Estimates for ideal, clean interfaces

compound; functional; remark; interfacial work of separation [J m-2]
cuprite Cu2O(111)/tetragonal SrAu2O4(100); ML-predicted r2SCAN+rVV10; -; 2.17
P42/mnm MoO2(101) on P63/mmc Na3P(0001); ML-predicted r2SCAN+rVV10; this method failed a lab check: work of separation; 0.96
tetragonal SnO2(101)/foordite SnNb2O6(100); ML-predicted r2SCAN+rVV10; -; 0.87
P42/mmc PtS(112) on R-3m RbTbSe2(11-20); ML-predicted r2SCAN+rVV10; -; 0.97
Fd-3m ZnAl2O4(110) on Pm-3m KZnF3(110); ML-predicted r2SCAN+rVV10; -; 2.22
cubic YPt3(110)/orthorhombic YGe3(010); ML-predicted r2SCAN+rVV10; -; 4.4
P4/mbm Hf3Ge2(111) on Pm-3m BaMoO3(100); ML-predicted r2SCAN+rVV10; -; 2.85
tetragonal CuInS2(110)/orthorhombic InS(100); ML-predicted r2SCAN+rVV10; -; 0.62
P63/mmc Ti2GaN(0001) on F-43m BN(110); ML-predicted r2SCAN+rVV10; this method failed a lab check: work of separation; 4.09
tetragonal ZrH2(101)/cubic MgAl2O4(100); ML-predicted r2SCAN+rVV10; this method failed a lab check: work of separation; 1.61
Fd-3m ZrMo2(110) on Fm-3m LiI(110); ML-predicted r2SCAN+rVV10; this method failed a lab check: work of separation; 0.95
cubic Laves phase LuIr2(100)/cubic TiCoSb(100); ML-predicted r2SCAN+rVV10; this method failed a lab check: work of separation; 3.34
orthorhombic CrB(021)/monoclinic NbAs2(001); ML-predicted r2SCAN+rVV10; -; 4.33
orthorhombic Ru5Si3(010)/tetragonal Fe2B(101); ML-predicted r2SCAN+rVV10; -; 4.07
diamond-type C(111)/Mo(110) interface; ML-predicted r2SCAN+rVV10; this method failed its lab check; 3.03
cubic ZrC(100)/orthorhombic P(010); ML-predicted r2SCAN+rVV10; this method failed a lab check: work of separation; 0.71